Machine-learning estimates for real and hypothetical materials (not first-principles results).

Formula	Theory	Unrelaxed work of separation [J/m²]
monolayer phosphorene on Os(0001)	ML-r2SCAN+rVV10	3.72
HfTe₂/SnSe monolayer junction	ML-r2SCAN+rVV10	0.33
Ru(11-20)/GaSe monolayer junction	ML-r2SCAN+rVV10	1.56
HfTe₂/GaS monolayer junction	ML-r2SCAN+rVV10	0.22
ZrSiSe/PtS₂ monolayer junction	ML-r2SCAN+rVV10	0.28
monolayer WSe2 on ZrSiS	ML-r2SCAN+rVV10	0.31
TaC(100)/BiOCl monolayer junction	ML-r2SCAN+rVV10	0.48
Zr(10-10)/GaS monolayer junction	ML-r2SCAN+rVV10	6.40
monolayer HfSe2 on Ti(10-11)	ML-r2SCAN+rVV10	2.43
Tl(10-10)/arsenene monolayer junction	ML-r2SCAN+rVV10	0.42
PtTe/WSe₂ monolayer junction	ML-r2SCAN+rVV10	0.33
monolayer GaSe on Ru(10-11)	ML-r2SCAN+rVV10	1.23
Mo(111)/WS₂ monolayer junction	ML-r2SCAN+rVV10	1.58
PtTe/MoSe₂ monolayer junction	ML-r2SCAN+rVV10	0.33
Ga(010)/SnS₂ monolayer junction	ML-r2SCAN+rVV10	5.67
Tl(10-10)/SnSe₂ monolayer junction	ML-r2SCAN+rVV10	0.69
Pd(100)/h-BN monolayer junction	ML-r2SCAN+rVV10	0.62
monolayer HfSe2 on CoSi2(111)	ML-r2SCAN+rVV10	0.53
monolayer GaSe on Sn(101)	ML-r2SCAN+rVV10	0.28
monolayer GaS on 1T-TaSe2	ML-r2SCAN+rVV10	0.26
Ta(111)/BiOI monolayer junction	ML-r2SCAN+rVV10	0.97
Tl(0001)/BiOCl monolayer junction	ML-r2SCAN+rVV10	0.33
Zn(0001)/MoTe₂ monolayer junction	ML-r2SCAN+rVV10	0.47
HfN(100)/α-In₂Se₃ monolayer (tetrahedral In down) junction	ML-r2SCAN+rVV10	2.12